Estimates, from a fitted model

Columns: ML-estimated forbidden gap [eV]; ML-estimated formation enthalpy [eV/atom]; ML-estimated dielectric constant
Rb(CoO)2: 1.6, -1.26, 10
KCaLa5O9: 5.1, -3.48, 26
Ba0.75Ge0.25Tm2O4: 4.7, -3.60, 18
AgYSe2: 1.9, -1.39, 15
Li2Zn2GeSeS4: 3.1, -1.01, 8
tin calcium sulfide (Sn0.16Ca0.84S): 2.9, -2.09, 16
potassium rubidium zinc telluride (K1.8Rb0.2ZnTe2): 2.8, -1.00, 8
SnS0.95Se0.05: 1.1, -0.52, 31
RbY3SiTe7: 1.2, -1.24, 14
MgPb0.99Sm0.01S2O8: 5.3, -1.88, 17
Ba1.9Sr0.1CdTeO6: 3.4, -2.28, 16
lanthanum thulium chromium sulfide (La2Tm3CrS9): 1.4, -2.11, 21
Ga5As0.9P0.1C3: 1.5, 0.07, 19
TeYCO5: 4.2, -2.15, 11
H4Si0.4C0.6N2O: 6.1, -0.63, 4.0
TiV2.76P0.24O8: 1.0, -2.70, 24
Cs0.95Rb0.05ClO3: 7.6, -0.86, 5.4
ordered Zn0.5Hg1.5SeBr2: 2.2, -0.65, 13
SrAsS3: 2.7, -1.11, 11
AgPr0.02Eu0.98Se2O8: 2.7, -1.38, 9
copper indium iridium sulfide (CuInIrS4): 1.0, -0.58, 14
NaLuSiO4: 6.6, -3.29, 9
zinc indium silver selenide (Zn2InAgSe4): 1.4, -0.64, 10
Cs2SnI0.8Br5.2: 2.3, -1.41, 7.7
Br2Cl4Cs2Sn (No. 225): 3.8, -1.69, 6.5
Sr2Ni0.4Zn0.6SeO6: 3.8, -2.15, 12
lithium magnesium tin selenide (Li2MgSn3Se8): 1.4, -0.79, 14
Na2CdTe2: 2.2, -0.82, 12
AgCu2AsS4: 1.5, -0.21, 12
palladium technetium fluoride (PdTcF6): 2.3, -2.05, 5.5
Ce2SnSe8Sb2: 0.9, -1.06, 36
BN0.9S0.1: 5.2, -1.30, 6.0